About these data: all values are estimated by a machine-learned model of the named method and are neither calculated nor measured. Some random noise has been added.

For the best-site segregation energy for Se substituting for Ge sitting between the PtGa2 film and the Ge(111) surface (remark: an idealized interface), the surrogate r2SCAN value is -2.2 eV.
As for B on the Si sublattice located at the Si(001)/amorphous SiO1.22N0.52 boundary (remark: an idealized interface; a learned potential made the glass), the interface segregation energy (lowest-energy interface site minus semiconductor bulk site) with surrogate r2SCAN comes out at about -0.3 eV.
Estimated binding energy (cost of moving the two defects far apart, all species neutral) for a pair of adjacent defects in anatase TiO2 comprising an interstitial Mn atom and As at a site normally held by Ti (surrogate HSE06): 0.7 eV.
For a defect pair in monolayer MoSe2 with substitutional As on the Se site next to one O atom adsorbed on the sheet (remark: all defects neutral), we find the surrogate HSE06 pair binding energy to be 1.64 eV.
The surrogate r2SCAN functional places the relaxed film-substrate work of separation for Ru(0001) bonded to MoO2(100) (tugarinovite structure) with 3.7e14 atoms/cm² of Mn in between (remark: not checked against measurements) at 1.9 J/m².
For interstitial B in the first coordination shell of an extra Cr atom between lattice sites in θ-Al2O3, the neutral binding energy (referenced to the two isolated neutral defects, positive if pairing is favoured) expected from surrogate HSE06 is 2.1 eV.
Modelling an interface between Pt and Ge(001) containing an extra vanadium atom between lattice sites (remark: an idealized interface) with surrogate r2SCAN, one finds that the bulk-to-interface segregation energy is -1.8 eV.
For a system consisting of interstitial Ni added to a monovacancy with four Al substituted in its first shell in germanium, the surrogate HSE06 interstitial binding energy (relative to the existing neutral cluster and a distant neutral interstitial, positive if bound) is about 1.90 eV.
